Approximate values from a learned model for possibly hypothetical materials (not first-principles results)

When Hf-Sc-Al-Zr-O-N glass (cation ratio Hf:Sc:Al:Zr = 43:25:22:10, N/(N+O) = 0.1) is calculated with ML-r²SCAN+rVV10 (remark: a learned potential made the glass), the density is 6.7 g/cm³.

When Ge–As–Te–Se glass (38 at.% Ge, 20 at.% As, 7 at.% Te and 35 at.% Se) is calculated with ML-r²SCAN+rVV10 (remark: a learned potential made the glass), the density is 4.8 g/cm³.

When HfLuAlOx glass (Hf:Lu:Al = 59:24:17) is calculated with ML-r²SCAN+rVV10 (remark: a learned potential made the glass), the density is 8.6 g/cm³.

We ran ML-r²SCAN+rVV10 on amorphous As16Sb9Ga10Se65 (remark: a learned potential made the glass) and found that its density is 4.7 g/cm³.

When HfBaScOx glass (Hf:Ba:Sc = 74:23:3) is calculated with ML-r²SCAN+rVV10 (remark: a learned potential made the glass), the density is 8.1 g/cm³.

We ran ML-r²SCAN+rVV10 on amorphous Zn62Al29As9 oxide (remark: a learned potential made the glass) and found that its density is 4.6 g/cm³.

We ran ML-r²SCAN+rVV10 on Ge–As–Te glass (24 at.% Ge, 30 at.% As and 46 at.% Te) (remark: a learned potential made the glass) and found that its density is 5.2 g/cm³.

We ran ML-r²SCAN+rVV10 on niobium silicon oxide glass (Si/(Nb+Si) = 0.1) (remark: a learned potential made the glass) and found that its density is 3.9 g/cm³.